Neural-network predictions.

| Crystal | Functional | Remark | Result |
|---|---|---|---|
| bilayer Pb3As2Te6 | ML-r2SCAN+rVV10 | this method failed a lab check | work of separation 0.349 J/m² |
| amorphous Ge4Se58Te38 | ML-r2SCAN with HSE06's shift | a learned potential made the glass; this method failed a lab check | estimated Tauc gap 0.84 eV |